All results below come from a machine-learned surrogate that estimates what the named method would give; none is a calculation or measurement. Some random noise has been added.

The binding energy (positive if they attract) (between neutral defects) for a Cu–O defect pair (Cu_{Si}–O_{Ge}) in zinc blende Si0.5Ge0.5 (ordered alloy), according to surrogate HSE06, is about 1.8 eV.
For a monovacancy with three P and one Ge substituted in its first shell in Si, the surrogate HSE06 full dissociation energy (cost of separating the cluster into a vacancy and individual dopants, all neutral) is 5.2 eV.
Q: What is the surrogate HSE06 sequential binding energy (energy with which the preformed neutral cluster holds one further neutral interstitial) for one hydrogen atom in an interstitial position trapped by a vacancy whose nearest neighbours include two B in diamond-cubic Ge (Fd-3m)? A: 3.13 eV.
For a system consisting of the Ru(Si)–Ta(Si) pair in diamond cubic Si (Fd-3m), the surrogate HSE06 binding energy (positive if they attract) (between neutral defects) is 2.1 eV.
What does surrogate HSE06 give for the interstitial detachment energy (cost of moving the added interstitial far from the cluster, all species neutral) of the complex formed when interstitial gold joins a vacancy with one Bi on neighbouring lattice sites in diamond-cubic germanium (Fd-3m, cubic)? 3.7 eV.
Estimated binding energy Eb for neutral defects (positive = bound) for vanadium on Si's site next to interstitial Hf in zinc-blende SiGe (F-43m, an ordered alloy) (surrogate HSE06): 1.8 eV.
In this work, the Eb (energy released on pairing) for neutral defects for the Fe_Si–Ga_Ge pair in zinc-blende Si₀.₅Ge₀.₅ (an ordered alloy) at the surrogate HSE06 level is 0.2 eV.
The incremental binding energy (separate cluster and interstitial minus the combined complex, all neutral) for diamond-cubic Ge (Fd-3m) containing the Ag_i defect attached to the MgV cluster, according to surrogate HSE06, is about 2.72 eV.
Surrogate HSE06 binding energy (neutral pair from neutral constituents, > 0 is attractive) for Te on Ge's site next to interstitial W in diamond-cubic Ge (Fd-3m): 0.47 eV.
Note that the surrogate HSE06 binding energy for neutral defects (positive means attraction) for a substitutional Cl dopant complexed with B at an interstitial site in diamond cubic Si (Fd-3m) is 4.1 eV.
[surrogate HSE06] The sequential binding energy (energy with which the preformed neutral cluster holds one further neutral interstitial) for a single PV defect in diamond-cubic Ge after capturing one nickel atom in an interstitial position is 3.4 eV.
Applied to interstitial hafnium bound to the vacancy-dopant cluster In2V in elemental silicon, surrogate HSE06 gives the interstitial trapping energy (energy before capture minus energy after, neutral charge states throughout) as 2.43 eV.
As for the Mn_{Ge}-Ba_{Ge} associate in germanium (Ge), the binding energy (positive if they attract) (between neutral defects) with surrogate HSE06 comes out at 1.6 eV.
In the case of Hf on Ge's site next to Sr on Si's site in zinc-blende SiGe (F-43m, an ordered alloy), the binding energy (positive if they attract) (between neutral defects) from surrogate HSE06 is 2.45 eV.
Applied to a single GaZnV defect in silicon (Si), surrogate HSE06 gives the total neutral-cluster binding energy as 3.3 eV.
The surrogate HSE06 functional places the trap binding energy (last interstitial only, all species neutral, positive if trapped) for the defect in Si made by adding the nickel interstitial to the Sn2V complex at 2.60 eV.
The surrogate HSE06 prediction for the binding energy (positive if they attract) (between neutral defects) of a La–N defect pair (La$_\text{Ge}$–N$_\text{Ge}$) in zinc-blende SiGe (ordered arrangement of the alloy atoms) is 3.2 eV.
Next is the fluorine-tungsten pair (F(i)–W(i)) in zinc-blende Si0.5Ge0.5 (an ordered alloy), where surrogate HSE06 puts the binding energy Eb (energy cost of separating the pair) for neutral pair from neutral constituents at 1.38 eV.
